# Properties predicted by machine learning for possibly hypothetical materials (not calculations)

Within ML-r²SCANh, SrCdO2 (No. 123) (remark: without LO-TO splitting) is found to have a top zone-centre optical mode of 375 cm^-1.
Na2HfF6 (C2/c) was studied in ML-r2SCAN (remark: without LO-TO splitting), where its top zone-centre optical mode equals 558 cm^-1.